Estimated by a model fitted to DFT

We ran ML-estimated HSE06 on a single N interstitial next to the B_Si substitutional defect in 4H-SiC in P63mc and found that its binding energy for B_Si(0) + N_i(+1) → B_Si–N_i(+1) is 2.83 eV.